Machine-learning estimates, not calculations

| crystal | functional | remark | work of separation [J/m²] |
|---|---|---|---|
| MoSe2 (0001) (P63/mmc)/K2Te (110) (Fm-3m) interface | surrogate r²SCAN+rVV10 | - | 0.27 |
| NdCd (110) (Pm-3m)/BaB2Se6 (001) (Cmce) interface | surrogate r²SCAN+rVV10 | this method failed a lab check: work of separation | 1.9 |
| NiB (010) (Cmcm)/RuSb2 (110) (Pnnm) interface | surrogate r²SCAN+rVV10 | this method failed a lab check: work of separation | 1.5 |
| Pm-3m LaPb3(100) on P213 RhSi(110) | surrogate r²SCAN+rVV10 | - | 2.07 |
| Ce(111) on Mo2C(110) (ζ-Fe2N structure) | surrogate r²SCAN+rVV10 | this method has passed no lab check, and failed one on pairs that react | 3.99 |
| Fm-3m Rh(110) on Fdd2 PtF4(100) | surrogate r²SCAN+rVV10 | this method failed a lab check: work of separation | 1.85 |
| Cu3Au (111) on a Ta-terminated 211 MAX-type Ta2AlC (0001) substrate | surrogate r²SCAN+rVV10 | this method has passed no lab check, and failed one on pairs that react | 4.14 |
| Ta (110) on a ζ-Fe2N-type W2C (101) substrate | surrogate r²SCAN+rVV10 | this method has passed no lab check, and failed one on pairs that react | 5.06 |
| Ti2O (10-10) (P-3m1)/Na3P (10-10) (P63/mmc) interface | surrogate r²SCAN+rVV10 | this method failed a lab check: work of separation | 1.48 |
| Ti8Se3 (001) (C2/m)/Fe3Si (110) (Fm-3m) interface | surrogate r²SCAN+rVV10 | - | 3.15 |
| BaZnOS (010) (Cmcm)/RbLuSe2 (10-14) (R-3m) interface | surrogate r²SCAN+rVV10 | - | 0.52 |
| TiH2 (101) (I4/mmm)/TaSi2 (0001) (P6422) interface | surrogate r²SCAN+rVV10 | - | 2.87 |